Estimates, from a fitted model

For each compound: ML-estimated forbidden gap [eV]; ML-estimated Debye temperature [kelvins]
Pd0.06Mg0.94I2 3.51 151
Ho1.2Gd0.8O3 5.46 388
Sn0.95Ge0.05S2 2.23 228
Mo0.69W0.31S2 1.99 292
Al2.184Cd0.2In0.216Ag0.4Te4 1.52 193
AuBr0.75Cl2.25 1.72 119
PtHg3Se2Cl4 2.20 126
KTl0.94Rb0.06O 1.82 163
KEu0.4Sr0.6Br3 3.32 155
LuBSeO2 3.45 227
SiH4BiCl3 3.11 162
Pb6LaIO7 2.54 172
AgCu2Sb0.95Bi0.05Se4 0.46 205
ZnCuS2 1.50 306
HfY2O5 5.40 453
Ba1.0872Ca0.7248H2.618Br 3.22 271
Ag3PSe4 1.60 159
Bi3SnTe3 (C2/m) 0.08 148
cubic BaPO2N (Pm-3m) 5.21 383
Li2BeGeS4 3.49 405
Ba2ZrSnO6 (Fm-3m) 4.56 515
Sr1.38Ca0.62ZnWO6 3.60 392
AgEuSe2 1.27 187
monoclinic ZnMnK2O4 (P2/m) 1.92 376